Estimated by a model fitted to DFT

compound  functional  remark  interfacial work of separation [J m-2]
Pd(111)/hexagonal YSi<sub>2</sub>(10-11) interface  estimated r²SCAN+rVV10  -  3.7
P-6m2 WC(10-10) on P4/nmm BaHCl(001)  estimated r²SCAN+rVV10  this method failed a lab check: work of separation  0.6